F on Se's site in BaYAgSe3 [Cmcm] was studied in ML-HSE (remark: further charges may be stable), where its (0/1+) thermodynamic transition level above the valence band edge equals 1.9 eV.